Y3As5O12 (I-43m) was studied in ML-r²SCAN (remark: without LO-TO splitting), where its top optical phonon equals 778 cm-1.
Within ML-r²SCAN, LaHf2ScTa2O12 (Pna21) (remark: without LO-TO splitting) is found to have a top optical phonon of 855 cm-1.
Within ML-r²SCAN, C5H5BBrF4N (C2/c) (remark: without LO-TO splitting) is found to have a top optical phonon of 3221 cm-1.
Within ML-r²SCAN, K7Pu2Te3H3O18 (Cmcm) (remark: without LO-TO splitting) is found to have a top optical phonon of 3266 cm-1.